# A fitted model's guesses for real and hypothetical materials (not simulated directly)

[ML-r2SCAN0] LiSrAsO4 [P31c] (remark: without LO-TO splitting): highest Γ-point phonon frequency = 929 cm^-1
[ML-r2SCAN+U] Fe1 Mg1 O6 Ti2 [#146] (remark: without LO-TO splitting): highest Γ-point phonon frequency = 703 cm^-1
[ML-DFT-r2SCAN] O8 Pr1 Tl1 W2 [#126] (remark: without LO-TO splitting): highest Γ-point phonon frequency = 953 cm^-1
[ML-r2SCAN+rVV10] Hf1 Se4 Sn2 [#12] (remark: without LO-TO splitting): highest Γ-point phonon frequency = 212 cm^-1